Surrogate-model predictions

Crystal, Symmetry, Case, Functional, Remark, Result
rutile TiO2, -, nearest-neighbor pair of a P_O substitution and hafnium substituting for titanium, estimated HSE06, -, pair binding energy for a Fermi level at the host's own trapped hole's level 0.1 eV
wurtzite ZnO, P63mc, nearest-neighbour configuration of the C_O substitutional defect and a single Zn vacancy, estimated HSE06, -, fixed-charge binding energy (q = 0) 3.59 eV
SnO2, -, "As_int in charge state +1, rutile", ML-predicted r2SCAN, -, rate-limiting migration barrier 0.73 eV
m-HfO2, -, single C interstitial paired with a single In atom replacing Hf at nearest-neighbour distance, surrogate HSE06, -, binding energy when E_F lies at the conduction band's bottom -0.44 eV
zinc-blende GaAs, -, single Se atom replacing As with the V_Ga defect as its nearest neighbour, surrogate HSE06, -, binding energy for Se_As(+1) + v_Ga(-2) → Se_As–v_Ga(-1) 1.17 eV
beta-Si3N4, -, K at a site normally held by Si immediately neighbouring substitutional Nb on the Si site, surrogate HSE06, -, Fermi-level-dependent binding energy at the valence band's top 0.36 eV
cuprite Cu2O, -, nearest-neighbour pair of the Cu vacancy and substitutional Si on the Cu site, estimated HSE06, -, E_B (neutral) 2.09 eV
rutile GeO2, -, In interstitial in charge state +1, surrogate r2SCAN, -, migration barrier 0.62 eV
β-Ga2O3, -, Be on Ga's site next to W on Ga's site, ML-HSE06, -, binding energy (positive if they attract) (Be_Ga(-1) + W_Ga(+2) → Be_Ga–W_Ga(+1)) 0.96 eV
monoclinic ZrO2, P21/c, complex of copper substituting for zirconium and lanthanum substituting for zirconium, ML-predicted HSE06, shallow levels aren't counted, transition level above valence band (-3/-4) 3.36 eV
4H-SiC, -, interstitial Fe paired with a Na atom at an interstitial site, surrogate HSE06, -, binding energy of the neutral pair 0.31 eV
YOF, R-3m, "mobile interstitial Hf in the +4 charge state, rhombohedral", ML-predicted HSE06, -, diffusion barrier 2.16 eV
quartz (SiO2), P3221, substitutional P on the Si sublattice beside substitutional Ca on the Si sublattice, estimated HSE06, shallow levels aren't counted, thermodynamic charge transition level (+1/0) from the valence band 1.54 eV
bixbyite In2O3, -, As replacing an O atom next to Sr replacing an In atom, ML-HSE06, shallow levels aren't counted, position of the 0/-1 level above the VBM 2.53 eV
hexagonal La2O3, P-3m1, 1NN complex of the P_O substitutional defect with one Cl atom in place of a host O atom, ML-predicted HSE06, -, binding energy with pair and constituents neutral 2.65 eV
wurtzite GaN, -, nearest-neighbour configuration of interstitial Co and a single Sr atom replacing Ga, surrogate HSE06, -, neutral binding energy 3.32 eV